non-crystalline La0.61Al0.39O1.245N0.17 by ML-r2SCAN+rVV10 (remark: a learned potential made the glass) => formation energy per atom -3.26 eV/atom
YAgTe2 (P-42_1m), Mg_Y center by ML-hybrid DFT (HSE06) (remark: further charges may be stable) => acceptor ionization energy (0/1-) 0.01 eV
BaCu2O4 (Pbcm) by ML-DFT (r2SCAN) (remark: without LO-TO splitting) => ω_max(Γ) 683 cm-1
Y2RuCu3 (Cm) by ML-DFT (r2SCAN) => ΔHf -0.20 eV/atom
KTmMgSe3 (Cc) by ML-r2SCAN+rVV10 => effective mass of electrons 0.69 mₑ
AlTl3Bi4N8 (I-42d), N_Bi center by ML-r2SCAN with HSE06 band edges (remark: further charges may be stable) => acceptor ionization energy (0/1-) 0.87 eV
CaNiSi2 (Cmcm) by ML-DFT (r2SCAN) => bulk resistivity at room temperature 18.9 uOhm cm
NaGaCoAgF7 (P1), T/K = 300 by ML-r2SCAN+U => kL (no isotope scattering) 1.31 W/(m·K)
Ag2Ga2SiO6 (C2/m) by ML-DFT (r2SCAN) => effective hole mass 1.51 mₑ
Sr3YAlO6 (C2/c) by ML-r2SCAN+U and HSE06 => εs 14.6
BP (110) covered by SrGe by ML-DFT (r2SCAN) => interface energy per unit area 0.95 J/m²
film of Pnma PtGe (011) on Pmn2_1 Ag3PS4 (010) by ML-r2SCAN+rVV10 with HSE06 band edges (remark: this method failed a lab check) => ΦBn 1.17 eV
Si1−xGex (x = 0.875)/InxAl1−xAs (x = 0.0625) heterostructure grown on GaAs(001) by ML-HSE06+SOC (remark: this method failed a lab check) => Ec(second layer) - Ec(first layer) 0.01 eV
SrInSiH (P3m1) by ML-DFT (r2SCAN) => estimated Eg 0.93 eV
In0.8125Ga0.1875As/In0.375Al0.625As0.375Sb0.625 on InAs(001) by ML-HSE06+SOC (remark: this method failed a lab check) => Ec(second layer) - Ec(first layer) 1.11 eV
Tb6Zn3In9Au10 (R-3) by ML-DFT (r2SCAN) (remark: 4f levels left out) => estimated Eg 0.00 eV
AlSiO3 (P-31m), Cl on O's site by ML-r2SCAN with HSE06 band edges (remark: further charges may be stable) => acceptor ionization energy (0/1-) 4.98 eV
monolayer PdS2 on Bi(01-12) by ML-r2SCAN+rVV10 with HSE06 band edges (remark: this method failed a lab check) => ΦBn 0.46 eV
TaGa (Pbcm), (100) surface by ML-DFT (r2SCAN) => E_vac − EF 4.41 eV
P63/mmc Cr2AlC(0001) on P6422 TaSi2(0001) by ML-r2SCAN+rVV10 (remark: this method failed a lab check) => work per unit area to separate the interface into two free surfaces 5.52 J/m²
Sb2Ge3Se3 (R-3), v_Sb⁰ center, Sb-rich limit by ML-DFT (r2SCAN) => defect formation enthalpy ΔHf 1.24 eV
La3GaBr3 (Pm-3m) by ML-r2SCAN+rVV10 => bare plasma frequency ωpl 2.58 eV
fluorite-type SrF2 (110)/Cd (0001) interface by ML-r2SCAN+rVV10 with HSE06 band edges => ΦBn 3.66 eV
Cd2NiHgBr8 (P-1) by ML-GW (G₀W₀@r2SCAN) => estimated Eg 3.00 eV